Estimates, from a fitted model

ML-estimated stiffness coefficient C44 [GPa]
AgCl0.8Br0.2 = 6.6
Li0.25K0.75F = 14.8
Er3Zn2Sb3O14 = 76
Ni4O = 76
Ca2Al15Ir3 = 65
YCl0.09I2.91 = 6.8
Zr0.95Ti0.05C0.94 = 160
Be0.95Pd0.05 = 127
Ca3O17Rb4Sb2Zn7 = 41.5
Zn2.7734Mg0.0566O4 = 43.9
Ir0.3Mn0.7 = 142
Sn2PbAu10 = 26.5
CsH0.61I0.39 = 6.2
Pm-3m TlBaF3 = 12.5
GdB2W2O = 113
Lu2FeGa4Si2 = 57
Ga3Sb7 = 27.3
Ce3In0.99Bi0.01O0.87 (Pm-3m, No. 221) = 35.0
FeAlCu2 = 105
Rh5As3 = 64
SrNaF3 = 25.7
Cs4K2Se3Br18 = 8.2
F2 = 1.66
MnNRu = 83